# Estimates from a network trained on simulations (not calculations)

Compound  Space group  System  Functional  Result
Ba2SrIn2O6  I4/mmm  at 300 K  ML-DFT (r2SCAN)  tunnelling percent of conductivity 17.2
Sn2MnCu  Pmmn  -  ML-DFT (r2SCAN)  interband ε2 (5 eV) 7.14
CdK6O4  P4_2/nmc  -  ML-DFT (r2SCAN)  volume 20.7 Å³ per atom
TlGa3B4O12  R32  -  ML-r2SCAN shifted to the HSE06 gap  birefringence at long wavelengths 0.109
Ni2Ti2YCa3Ge6  P3m1  -  ML-DFT (r2SCAN)  interband ε2 (0.5 eV) 29.5
V2Ga3Co8P3Rh2  P-62m  -  ML-DFT (r2SCAN)  spin polarisation at Fermi level -3 %
In3MgTlP4  I222  -  ML-DD-r2SCANH with spin-orbit coupling  excess of the least direct gap over the band gap by DD-r2SCANH 0.040 eV
Ga2Al6La6GeAs3  P6_3/mmc  -  ML-DFT (r2SCAN)  interband ε2 (3 eV) 16.1
GaSO4F  C2/c  -  ML-hybrid DFT (HSE06)  reflectance below the gap 0.0539
Ca10Mg7Al2Ni2Ag3  P-6m2  -  ML-DFT (r2SCAN)  resistivity times mean free path along worst axis 25.6 ×10⁻¹⁶ Ω m²
Y2TeH2Se  Pm  at 300 K  ML-DFT (r2SCAN)  frequency below which heat is carried (90%) 132 cm-1
GaSnCa2  Amm2  -  ML-DFT (r2SCAN)  mean interband ε2 from 800 to 2500 nm 8.5
manganese bismuth  P6_3/mmc  (10-10) facet  ML-DFT (r2SCAN)  tensile surface stress averaged over directions 0.54 N/m
Ta4SnBa6O18  R-3m  -  ML-r2SCAN shifted to the HSE06 gap  predicted onset above band gap 0.187 eV
Ir4V3Sc18Sr2O13  P-1  -  ML-DFT (r2SCAN)  permittivity at 633 nm (ε2) 11.2
ZnLi2Cl2F2  C2/m  -  ML-r2SCAN+SOC  conduction spin splitting coefficient α 0.0000 eV Å
Tl(0001) in contact with YSi(111)  -  -  ML-r2SCAN+rVV10  spacing 2.48 Å
La3Sn  Pnma  neutral La vacancy, La-rich  ML-DFT (r2SCAN)  unrelaxed formation energy 1.48 eV
FeMn2SbO8  P-3m1  -  ML-r2SCAN+U shifted to the HSE06 gap  birefringence at 589 nm 0.148
HgCu2CaRa2O6  P4/mmm  -  ML-r2SCAN shifted to the HSE06 gap  refractive index at 589 nm 2.59
LaZn2Fe2Si4  I4cm  -  ML-DFT (r2SCAN)  volume 15.2 Å³ per atom
CoFeThSi2  I-4m2  -  ML-DFT (r2SCAN)  longitudinal sound speed 5.62 km/s
SnB3Pt9  P6_3mc  -  ML-DFT (r2SCAN)  vibrational free energy (298 K) -25 meV/atom
Co3Rh4Te  R3m  -  ML-DFT (r2SCAN)  unscreened plasma energy of free electrons 3.99 eV